A machine-learned model estimated all of the following values to approximate the stated functional; they are not calculations or measurements. Some random noise has been added.

With ML-estimated HSE06, the cluster binding energy (isolated neutral vacancy and dopants minus the neutral cluster) for a complex of one vacancy and one Ga and one S on adjoining lattice sites in Ge (Fd-3m) is about 2.9 eV.
With ML-estimated HSE06, the total neutral-cluster binding energy for the BAl3V cluster in silicon is 4.3 eV.
Note that the ML-estimated HSE06 binding energy (drop in energy from two distant neutral defects to one neutral pair) for P on the Ge sublattice next to a single W interstitial in germanium is 0.62 eV.
We report the ML-estimated HSE06 association energy (energy released on pairing, with all species neutral) for substitutional Cr adjacent to substitutional Ga on the Ge site in Ge (Fd-3m) as about 0.2 eV.
The ML-estimated HSE06 value of the interstitial-to-cluster binding energy for germanium containing interstitial Ta attached to a vacancy decorated with one Se on adjacent substitutional sites (remark: all defects neutral) is 2.55 eV.
Next is Nb at an interstitial site bound to a single S4V defect in Ge, where ML-estimated HSE06 puts the incremental binding energy (separate cluster and interstitial minus the combined complex, all neutral) at about 2.3 eV.
